Surrogate-model predictions

P6/mmm ZrB₂(101̄1)/R3̄m Bi₂Te₃(0001) by ML-estimated r2SCAN+rVV10 (remark: this method failed a lab check: work of separation) → work of interfacial separation 1 J/m^2
I4/mmm TiAl₃(001)/Fm3̄m PtIn₂(111) by ML-estimated r2SCAN+rVV10 → work of interfacial separation 2.2 J/m^2
Fm-3m GeTe(111) on C2/m AlNbO4(001) by ML-estimated r2SCAN+rVV10 → work of interfacial separation 0.3 J/m^2
Fm3̄m Co₂FeSi(111)/Pnma Pt₂Ge₃(100) by ML-estimated r2SCAN+rVV10 → work of interfacial separation 3.9 J/m^2
Cmcm Pd₃Te₂(010)/P6/mmm NbAu₂(101̄0) by ML-estimated r2SCAN+rVV10 → work of interfacial separation 3.4 J/m^2
P4/nmm HfSiS(001)/Pa3̄ MgTe₂(100) by ML-estimated r2SCAN+rVV10 (remark: this method failed a lab check: work of separation) → work of interfacial separation 0.3 J/m^2
P-6m2 WC(10-10) on R-3m KLaS2(10-14) by ML-estimated r2SCAN+rVV10 (remark: this method failed a lab check: work of separation) → work of interfacial separation 0.9 J/m^2
Fm3̄m K₂PtCl₆(110)/F4̄3m BeTe(110) by ML-estimated r2SCAN+rVV10 → work of interfacial separation 0.2 J/m^2
Na(110)–AlF₃(011̄2) (rhombohedral trifluoride structure) interface by ML-estimated r2SCAN+rVV10 (remark: this method failed a lab check: a work of adhesion's change between two substrates) → work of separation (WoS) 0.7 J/m^2
Cmcm Zr₃AlN(001)/Fm3̄m Ag(111) by ML-estimated r2SCAN+rVV10 → work of interfacial separation 2.3 J/m^2
P4₂/mnm CoGa₃(001)/F4̄3m TbNiSb(110) by ML-estimated r2SCAN+rVV10 (remark: this method failed a lab check: work of separation) → work of interfacial separation 2.3 J/m^2
Pm-3m NbIr3(100) on P4/nmm ZrSiS(001) by ML-estimated r2SCAN+rVV10 → work of interfacial separation 2.6 J/m^2
Fm3̄m Co₂MnGe(110)/Fm3̄m Fe₃Al(100) by ML-estimated r2SCAN+rVV10 → work of interfacial separation 4.4 J/m^2
I4₁/amd YSi₂(103)/P3̄m1 Ta₂C(101̄0) by ML-estimated r2SCAN+rVV10 → work of interfacial separation 3.9 J/m^2
P3̄m1 SnSe₂(0001)/Fm3̄m Li₂O(111) by ML-estimated r2SCAN+rVV10 → work of interfacial separation 0.3 J/m^2
I4̄2m V₃S(100)/Fm3̄m NaF(100) by ML-estimated r2SCAN+rVV10 (remark: this method failed a lab check: work of separation) → work of interfacial separation 0.9 J/m^2
C2/m Ga₄GeO₈(001)/R3̄m SrNiF₆(112̄0) by ML-estimated r2SCAN+rVV10 → work of interfacial separation 0.9 J/m^2
R3̄m KPrS₂(0001)/I4₁22 CdAs₂(100) by ML-estimated r2SCAN+rVV10 → work of interfacial separation 0.6 J/m^2
Pm3̄m HoRh(100)/I4₁/a ZrGeO₄(001) by ML-estimated r2SCAN+rVV10 (remark: this method failed a lab check: work of separation) → work of interfacial separation 3.1 J/m^2
P4/mmm TaRu(110)/Pnma BaH₂(011) by ML-estimated r2SCAN+rVV10 (remark: this method failed a lab check: work of separation) → work of interfacial separation 2.1 J/m^2
P6₃/mcm Zr₅Si₃(0001)/R3m Sb₂TeSe₂(0001) by ML-estimated r2SCAN+rVV10 (remark: this method failed a lab check: work of separation) → work of interfacial separation 2.3 J/m^2
Fm3̄m VN(100)/Fm3̄m Al(111) by ML-estimated r2SCAN+rVV10 → work of interfacial separation 1.2 J/m^2
I4/mmm VNi3(101) on Fm-3m PbTe(100) by ML-estimated r2SCAN+rVV10 (remark: this method failed a lab check: work of separation) → work of interfacial separation 2.6 J/m^2
P6/mmm ThNi2(10-10) on P63/mmc PtSn(10-10) by ML-estimated r2SCAN+rVV10 → work of interfacial separation 3 J/m^2
R-3m HgIn(01-12) on Pm-3m TiRe(100) by ML-estimated r2SCAN+rVV10 → work of interfacial separation 2.9 J/m^2
Pnma CaSnO₃(010)/Pa3̄ SrN₂O₆(100) by ML-estimated r2SCAN+rVV10 → work of interfacial separation 0.6 J/m^2
Fm3̄m LaTe(100)/I4/mmm Ba₂ZnN₂(101) by ML-estimated r2SCAN+rVV10 (remark: this method failed a lab check: work of separation) → work of interfacial separation 0.4 J/m^2
Ir(111)–LiYF₄(101) (scheelite structure) interface by ML-estimated r2SCAN+rVV10 (remark: this method failed a lab check: a work of adhesion's change between two substrates) → work of separation (WoS) 0.6 J/m^2
Fm3̄m NaCl(100)/Pnma GaO₂H(100) by ML-estimated r2SCAN+rVV10 → work of interfacial separation 0.3 J/m^2
Cmmm BiTi₈O₇(010)/P3̄m1 Sb₂Te(0001) by ML-estimated r2SCAN+rVV10 → work of interfacial separation 0.6 J/m^2
Fm3̄m NbC(100)/C2/m TiO(201̄) by ML-estimated r2SCAN+rVV10 → work of interfacial separation 2.4 J/m^2
P6₃/mmc Ti(0001)/P4₂/mnm SnO₂(100) by ML-estimated r2SCAN+rVV10 (remark: this method failed a lab check: work of separation) → work of interfacial separation 5.8 J/m^2